Calculated results with some random noise added

{"compound": "polar orthorhombic HfO2", "space_group": "Pca2_1", "system": "H_i-O_i pair", "method": "approximate hybrid DFT (HSE06)", "association energy (positive means attraction) for EF at the CBM [eV]": 0.51}